| crystal | symmetry | case | method | remark | result |
|---|---|---|---|---|---|
| TaInN | #147 | (12-32)-oriented surface | ML-RPBE | - | ΔE_H (RPBE) -0.29 eV |
| SnInCu4 | #216 | one tin and one indium atom with their lattice sites swapped, charge: 0 | ML-r2SCAN | - | formation energy of a close antisite pair 0.09 eV |
| Zr2Hf3Sc | #189 | neutral hafnium-site vacancy (VHf), hafnium-rich environment | ML-r2SCAN | - | defect formation enthalpy ΔH_f 2.73 eV |
| C16H20N2 | #14 | (100)-oriented surface | ML-r2SCAN | - | surface energy 0.04 J/m2 |
| CdAg2SiS2Se2 | #5 | (10-1)-oriented surface | ML-r2SCAN+rVV10 | - | surface energy 0.48 J/m2 |
| NaLiCrO4 | Pnma | - | ML-r2SCAN | - | ε_s 7.4 |
| amorphous Al70Si22Sr8 oxide | - | - | ML-r2SCAN | a learned potential made the glass | energy of formation per atom -3.11 eV per atom |
| monolayer MoSe2 on Zn(0001) | - | - | ML-r2SCAN+rVV10 with HSE06 band edges | this method failed a lab check | electron barrier height 0.57 eV |